* Ag<sub>2</sub>Ba<sub>2</sub>FeO<sub>2</sub>Se<sub>2</sub> (C2/c): ML-r2SCAN and PBEsol+U static dielectric constant κ 20
* Hg<sub>2</sub>S<sub>7</sub>V<sub>2</sub> (Fd-3m): ML-HSE06 static dielectric constant κ 72
* CaS<sub>4</sub>Sn<sub>3</sub> (Cm): ML-r2SCAN and r2SCAN+rVV10 static dielectric constant κ 40
* Al<sub>2</sub>Se<sub>2</sub>Te (I4<sub>1</sub>md): ML-r2SCANh static dielectric constant κ 7
* Sr2CuZr2O7 (P-421m): ML-r2SCAN and HSE06 static dielectric constant κ 33
* As<sub>2</sub>CaNi<sub>2</sub>O<sub>8</sub> (R-3): ML-r2SCAN+U and HSE06 static dielectric constant κ 16
* BKLi<sub>2</sub>O<sub>8</sub>P<sub>2</sub> (P-1): ML-r2SCAN static dielectric constant κ 5.9
* KP4N7 (P-1): ML-r2SCAN static dielectric constant κ 8
* AgBiO<sub>6</sub>Ti<sub>2</sub> (P-4m2): ML-r2SCAN static dielectric constant κ 63
* InKS<sub>2</sub> (Pna2<sub>1</sub>): ML-r2SCAN static dielectric constant κ 8
* ordered Ba<sub>0.5</sub>Sr<sub>0.5</sub>MoO<sub>4</sub> (I-4m2): ML-r2SCAN static dielectric constant κ 7
* Dy(IO<sub>3</sub>)<sub>3</sub> (dysprosium iodate) (P2<sub>1</sub>/c): ML-r2SCAN static dielectric constant κ 11